Within ML-HSE06, a silicon dopant on an antimony site (Si_Sb) in cubic ordered GaAs₀.₈₇₅Sb₀.₁₂₅ (space group F4̄3m) (remark: further charges may be stable) is found to have a transition level above valence band (0/-1) of 0.0 eV.

Within ML-r²SCAN, cubic AgCoIn₂Li₄ (space group Fm3̄m) is found to have a predicted band gap of 0.0 eV.